compound, space group, theory, Poisson ratio
Fe4NiZr3, C2/m, ML-r2SCAN meta-GGA, 0.322
Pu4ZnS3, I4/mmm, ML-r2SCAN meta-GGA, 0.256
NaLi2SbBr6, R3, ML-r2SCAN+rVV10, 0.270
BiTiNbO6, P1, ML-r2SCAN+U, 0.281